Surrogate-model predictions

## NdPt2 (100)/Mo2B (001) stack
ML-r2SCAN+rVV10 results
work of separation: 4.17 J/m²

## Cu2CdSnTe4 (101)/YPO4 (100) stack
ML-r2SCAN+rVV10 results
work of separation: 0.38 J/m²

## Ta2Ni (101)/TiRe (111) stack
ML-r2SCAN+rVV10 results
work of separation: 6.12 J/m²

## MgI2 (0001)/HfSe3 (10-1) stack
ML-r2SCAN+rVV10 results
work of separation: 0.22 J/m²

## V3Sb (110)/Zr2Ni (211) stack
ML-r2SCAN+rVV10 results
work of separation: 4.39 J/m²

## YPt3 (110)/Zr (0001) stack
ML-r2SCAN+rVV10 results
work of separation: 5.62 J/m²

## LaCuO2 (01-12)/WS2 (0001) stack
ML-r2SCAN+rVV10 results
work of separation: 0.47 J/m²

## F-43m ScPtSb(110) on R-3c Cr2O3(01-12)
ML-r2SCAN+rVV10 results
work of separation: 1.62 J/m²